# Approximate values from a learned model for known or invented materials (not simulated directly)

rhombohedral As3P4 (R-3m, no. 166) was studied in ML-r2SCAN meta-GGA, where its ρ(300 K) equals 23 μΩ cm.
AcB4 (P4/mbm) was studied in ML-r2SCAN meta-GGA, where its ρ(300 K) equals 20 μΩ cm.
TiMo2 (P-3m1) was studied in ML-r2SCAN meta-GGA, where its ρ(300 K) equals 14 μΩ cm.
Within ML-PBEsol with spin–orbit coupling, tetragonal Hf2Au intermetallic (I4/mmm, no. 139) is found to have a ρ(300 K) of 24 μΩ cm.
hexagonal tantalum aluminum nitride Ta4AlN3 (P6_3/mmc, no. 194) was studied in ML-r2SCAN meta-GGA, where its ρ(300 K) equals 52 μΩ cm.
orthorhombic niobium tungsten germanide Nb4W2Ge5 (Ibam, no. 72) was studied in ML-r2SCAN meta-GGA, where its ρ(300 K) equals 115 μΩ cm.
Within ML-DFT (PBEsol), Mn6Ga (R-3m) is found to have a ρ(300 K) of 93 μΩ cm.
cubic ThY2 intermetallic (Fd-3m, no. 227) was studied in ML-r2SCAN meta-GGA, where its ρ(300 K) equals 67 μΩ cm.
triclinic LiZrPd6 intermetallic (P-1, no. 2) was studied in ML-DFT (PBEsol), where its ρ(300 K) equals 15 μΩ cm.
Within ML-r2SCAN meta-GGA, orthorhombic Y7Ir2Br12N2 (Cmce, no. 64) is found to have a ρ(300 K) of 190 μΩ cm.
Within ML-r2SCAN meta-GGA, hexagonal BaCa3Al3ZnNi4 (P-62m, no. 189) is found to have a ρ(300 K) of 31 μΩ cm.
orthorhombic Y3B3Pt2RhN3 (C222, no. 21) was studied in ML-r2SCAN meta-GGA, where its ρ(300 K) equals 34 μΩ cm.
tetragonal yttrium indium selenide Y3In3Se8 (I4/mmm, no. 139) was studied in ML-DFT (PBEsol), where its ρ(300 K) equals 71 μΩ cm.
Within ML-r2SCAN meta-GGA, cubic MgAuZn2 intermetallic (Fm-3m, no. 225) is found to have a ρ(300 K) of 7 μΩ cm.
Within ML-DFT (PBEsol), tetragonal EuCuGa3 intermetallic (I4mm, no. 107) is found to have a ρ(300 K) of 17 μΩ cm.
tetragonal Rb5Ag42 intermetallic (P4/mmm, no. 123) was studied in ML-r2SCAN meta-GGA, where its ρ(300 K) equals 9 μΩ cm.
Within ML-r2SCAN meta-GGA, Au8Al2Bi (C2/m) is found to have a ρ(300 K) of 22 μΩ cm.
tetragonal nickel gallium arsenide Ni14GaAs (P4/mmm, no. 123) was studied in ML-r2SCAN meta-GGA, where its ρ(300 K) equals 15 μΩ cm.
Th5Ti5Ge8C6 (P-4) was studied in ML-DFT (PBEsol), where its ρ(300 K) equals 62 μΩ cm.
Within ML-DFT (PBEsol), hexagonal LaOSi (P-62m, no. 189) is found to have a ρ(300 K) of 58 μΩ cm.
orthorhombic Y4Sc4Sn2Ir3Ru3 (Pmn2_1, no. 31) was studied in ML-r2SCAN meta-GGA, where its ρ(300 K) equals 81 μΩ cm.
Within ML-r2SCAN meta-GGA, tetragonal Ba4LaMgGa3Ru (I4mm, no. 107) is found to have a ρ(300 K) of 114 μΩ cm.
Sr2MgAg2 (C2/m) was studied in ML-DFT (PBEsol), where its ρ(300 K) equals 23 μΩ cm.
trigonal Tb3GeH4Pd (P321, no. 150) was studied in ML-r2SCAN meta-GGA, where its ρ(300 K) equals 61 μΩ cm.